Estimates for ideal, clean interfaces

We ran ML-r²SCAN+rVV10 on TiW(100) [bcc (100)] on top of Re(10-10) and found that its separation work is 4.99 J m-2.
We ran ML-r²SCAN+rVV10 on LiGa(100) on top of WB(112) and found that its separation work is 2.72 J m-2.
We ran ML-r²SCAN+rVV10 on F-43m YPtSb(110) on P63/mmc MoTe2(0001) and found that its separation work is 0.62 J m-2.
When TaIr3(110) on top of TlErS2(0001) is calculated with ML-r²SCAN+rVV10 (remark: this method failed a lab check: work of separation), the separation work is 1.29 J m-2.
We ran ML-r²SCAN+rVV10 on ScGe(111) on top of Ca3Ti2O7(100) (remark: this method failed a lab check: work of separation) and found that its separation work is 1.05 J m-2.
We ran ML-r²SCAN+rVV10 on ScB2(11-20) on top of Pd(110) and found that its separation work is 4.4 J m-2.
We ran ML-r²SCAN+rVV10 on Fm-3m YH2(111) on I41md NbP(101) and found that its separation work is 2.54 J m-2.
When CoGe(001) on top of Ti8C5(01-15) is calculated with ML-r²SCAN+rVV10, the separation work is 3.61 J m-2.
We ran ML-r²SCAN+rVV10 on YCu5(0001) on top of BaAgSb(0001) (remark: this method failed a lab check: work of separation) and found that its separation work is 0.88 J m-2.
We ran ML-r²SCAN+rVV10 on Mo2N(001) on top of LiGa(110) and found that its separation work is 2.2 J m-2.
When TmIn3(110) on top of RhTe(10-10) is calculated with ML-r²SCAN+rVV10, the separation work is 1.68 J m-2.
When AuZn(110) on top of V3S(100) is calculated with ML-r²SCAN+rVV10, the separation work is 2.73 J m-2.
We ran ML-r²SCAN+rVV10 on In(101) on top of K2SnCl6(111) (remark: this method failed a lab check: work of separation) and found that its separation work is 0.24 J m-2.
We ran ML-r²SCAN+rVV10 on I-43d Y2C3(100) on Pm-3m TbZn(100) and found that its separation work is 2.83 J m-2.
When Cmcm CaSO4(010) on P212121 ZnO2H2(001) is calculated with ML-r²SCAN+rVV10, the separation work is 0.97 J m-2.
We ran ML-r²SCAN+rVV10 on TaN(11-20) (P-6m2) on top of Sn(100) and found that its separation work is 2.55 J m-2.